LiMgAs [P4/nmm]
functional: ML-r2SCAN and r2SCAN+rVV10
optical permittivity ε_opt: 7.38

cubic rubidium indium gallium fluoride (Rb2InGaF6) [Fm-3m, No. 225]
functional: ML-r2SCAN
high-frequency dielectric constant ε∞ (r2SCAN): 2.56

Y6Zn2Mo2O17 [P1]
functional: ML-r2SCANh
optical permittivity ε_opt: 4.34

monoclinic lanthanum nickel zirconium oxide (La2NiZrO6) [P2_1/c, No. 14]
functional: ML-r2SCAN+U and HSE06
optical permittivity ε_opt: 4.48

Ca3Ga3NbZr2O14 [P321]
functional: ML-r2SCAN
optical permittivity ε_opt: 3.84

cubic yttrium chromium fluoride (YCrF6) [Fm-3m, No. 225]
functional: ML-HSE06
optical permittivity ε_opt: 2.06

Cs2GeF6 [Immm]
functional: ML-r2SCAN
high-frequency dielectric constant ε∞ (r2SCAN): 2.01

monoclinic Hg5MgSe6Te3Zn3 [Pc, No. 7]
functional: ML-HSEsol
optical permittivity ε_opt: 8.1

orthorhombic zinc gallium fluoride (ZnGaF5) [P2_12_12_1, No. 19]
functional: ML-r2SCAN
high-frequency dielectric constant ε∞ (r2SCAN): 2.29

monoclinic strontium calcium aluminum phosphide (Sr2CaAl2P4) [C2/m, No. 12]
functional: ML-r2SCAN and r2SCAN+rVV10
optical permittivity ε_opt: 7.93

monoclinic Ag2GeHfO5 [C2, No. 5]
functional: ML-HSE06, on the structure from r2SCAN
HSE06 electronic dielectric constant: 4.03

monoclinic Br2CuO4PTh2 [P2_1/c, No. 14]
functional: ML-HSE06
optical permittivity ε_opt: 4.24

CuAs2O4 [P42/mbc]
functional: ML-r2SCAN
optical permittivity ε_opt: 3.98

TaAsO4 [C2/m]
functional: ML-r2SCAN
high-frequency dielectric constant ε∞ (r2SCAN): 4.15

orthorhombic gadolinium cadmium zirconium oxide (Gd2CdZrO6) [Ibca, No. 73]
functional: ML-HSE06
optical permittivity ε_opt: 3.94

BaAg2SiTeS3 [P1]
functional: ML-HSE06
optical permittivity ε_opt: 5.95